Approximate values: calculated results with some random noise added.

For reference, the approximate r²SCAN binding energy (positive if they attract) (Pt_Si(-1) + v_Si(-1) → Pt_Si–v_Si(-2)) for Pt on Si's site next to a vacancy of Si in diamond cubic Si (Fd-3m) is about 3.36 eV.
The value we adopt for the approximate HSE binding energy (positive if they attract) (Fermi level at mid-gap) of a pair made of a H interstitial defect and a F interstitial defect in zincblende Si0.5Ge0.5 (No. 216, an ordered alloy) (remark: F_i can rearrange into a lower defect) is about 0.9 eV.
Modelling a pair made of a substitutional Na impurity at the Zn site and a substitutional Na impurity at the Zn site in zincblende zinc(II) sulfide (No. 216) with approximate HSE, one finds that the binding energy (positive if they attract) (Fermi level at the valence band's top) is 1.64 eV.
In approximate HSE, the binding energy (positive if they attract) (Se_Si(+2) + Zn_Si(-1) → Se_Si–Zn_Si(+1)) associated with a pair made of a substitutional Zn atom and a substitutional Se atom in diamond cubic silicon is 2.10 eV.
The approximate HSE result for the binding energy (positive if they attract) (F_O(+1) + F_O(+1) → F_O–F_O(+2)) of a pair made of a substitutional F impurity at the O site and a substitutional F impurity at the O site in hafnon (hafnium orthosilicate) is about -0.21 eV.
Question: For a pair made of the C vacancy and a substitutional Ge impurity at the Si site in 4H-silicon carbide, what is the binding energy (positive if they attract) (Fermi level at the conduction band's bottom) in approximate HSE? Answer: about 0.79 eV.
This section concerns a pair made of a F interstitial defect and a substitutional Al atom in diamond cubic silicon, whose binding energy (positive if they attract) (Fermi level at the conduction band's bottom) in approximate HSE is 0.27 eV.
For a system consisting of N on Te's site next to interstitial H in ZnTe (F-43m), the approximate HSE binding energy (positive if they attract) (Fermi level at mid-gap) is 2.10 eV.
If approximate PBE0 is used for a pair made of a substitutional Sc impurity at the Mg site and a substitutional Ga impurity at the Mg site in periclase (magnesia), the resulting binding energy (positive if they attract) (Ga_Mg(-1) + Sc_Mg(+1) → Ga_Mg–Sc_Mg(0)) is about 0.6 eV.
In the approximate HSE description of As on Si's site next to interstitial H in α-quartz SiO2 (P3221), the binding energy (positive if they attract) (Fermi level at mid-gap) is 2.13 eV.
Within approximate PBE0, the binding energy (positive if they attract) (v_Mg(-2) + v_Mg(-2) → v_Mg–v_Mg(-4)) for a pair made of the Mg vacancy and the Mg vacancy in rocksalt magnesia (remark: v_Mg–v_Mg(-4) may not be converged) comes to -2.06 eV.
The binding energy (positive if they attract) (Fermi level at the host's own trapped hole's level) obtained with approximate HSE for C on O's site next to Ti on Zr's site in monoclinic ZrO2 (P21/c) (remark: the host may rearrange around C_O–Ti_Zr(+6); C_O–Ti_Zr(+6) may not be converged; C_O(+6) may not be converged; the host may rearrange around Ti_Zr(+2)) is about 0.32 eV.
Note on a pair made of a substitutional O impurity at the C site and a substitutional B impurity at the Si site in 4H-silicon carbide (No. 186): binding energy (positive if they attract) (Fermi level at mid-gap) with approximate HSE is 2.7 eV.
For a pair made of antisite As on the B sublattice and antisite As on the B sublattice in cubic boron arsenide, approximate HSE gives the binding energy (positive if they attract) (Fermi level at the conduction band's bottom) as about 0.90 eV.
